Surrogate-model predictions

interface between Os(0001) and BaO-ended BaZrO3(001) (cubic perovskite structure) by ML-estimated r2SCAN+rVV10 (remark: this method failed a lab check: a work of adhesion's change between two substrates) → work of separation 0.7 J/m²
hexagonal BaAg5(10-10)/NaTl-type LiGa(100) interface by ML-estimated r2SCAN+rVV10 → work of separation 1.7 J/m²
CrB-type TaB(010)/orthorhombic TiSi(210) interface by ML-estimated r2SCAN+rVV10 → work of separation 4.2 J/m²
P4/mbm Hf3Si2(100) on I4/mcm Ta2Si(101) by ML-estimated r2SCAN+rVV10 → work of separation 3.8 J/m²
rhombohedral CaMgC2O6(10-14)/ferroelectric orthorhombic HfO2(100) interface by ML-estimated r2SCAN+rVV10 → work of separation 1 J/m²
B2 YAg(110)/cubic ThN(100) interface by ML-estimated r2SCAN+rVV10 → work of separation 1.7 J/m²
cubic Mg2Ge(111)/cubic C(111) interface by ML-estimated r2SCAN+rVV10 → work of separation 2.2 J/m²
rhombohedral LaCuO3(11-20)/rhombohedral RbYS2(10-11) interface by ML-estimated r2SCAN+rVV10 (remark: this method failed a lab check: work of separation) → work of separation 0.6 J/m²
orthorhombic NiGe(001)/face-centered cubic Ag(100) interface by ML-estimated r2SCAN+rVV10 → work of separation 2.1 J/m²
tetragonal Sr2Nb5O9(001)/fcc Au(111) interface by ML-estimated r2SCAN+rVV10 → work of separation 1.6 J/m²
P-6m2 WC(10-10) on I4/mmm WSi2(110) by ML-estimated r2SCAN+rVV10 → work of separation 4 J/m²
Y(0001) on Ni2Si(101) (Co2Si structure) by ML-estimated r2SCAN+rVV10 (remark: this method has passed no lab check, and failed one on pairs that react) → work of separation 3.6 J/m²
γ′-Cu3Al(100)/cubic YB12(111) interface by ML-estimated r2SCAN+rVV10 → work of separation 4.2 J/m²
rhombohedral InF3(0001)/cubic BN(111)B interface by ML-estimated r2SCAN+rVV10 → work of separation 1.8 J/m²
orthorhombic Cu2SnTe3(010)/D88 Ti5Si3(10-10) interface by ML-estimated r2SCAN+rVV10 → work of separation 2.2 J/m²
TaN(11-20) [P-62m]/tetragonal MnPd(001) interface by ML-estimated r2SCAN+rVV10 → work of separation 3.3 J/m²
fcc Au(110)/β-Mo2N(100) interface by ML-estimated r2SCAN+rVV10 → work of separation 2.7 J/m²
cubic NbN(100)/cubic ScNiSb(100) interface by ML-estimated r2SCAN+rVV10 (remark: this method failed a lab check: work of separation) → work of separation 1.8 J/m²
trigonal Ti2O(10-10)/SiO2(001) [P41212] interface by ML-estimated r2SCAN+rVV10 (remark: this method failed a lab check: work of separation) → work of separation 3.5 J/m²
rhombohedral CaCO3(10-11)/monoclinic HfZrO4(10-2) [ferroelectric hafnia (210)] interface by ML-estimated r2SCAN+rVV10 → work of separation 1.5 J/m²
P6/mmm SrPd5(0001) on C2/m MnPS3(001) by ML-estimated r2SCAN+rVV10 (remark: this method failed a lab check: work of separation) → work of separation 1.3 J/m²
cubic ZrRu(110)/cubic TaIr3(110) interface by ML-estimated r2SCAN+rVV10 → work of separation 5 J/m²
cubic SrHg(100)/tetragonal GeO2(100) interface by ML-estimated r2SCAN+rVV10 (remark: this method failed a lab check: work of separation) → work of separation 2.3 J/m²
hexagonal CdS(0001)A/wurtzite CuI(10-10) interface by ML-estimated r2SCAN+rVV10 → work of separation 0.5 J/m²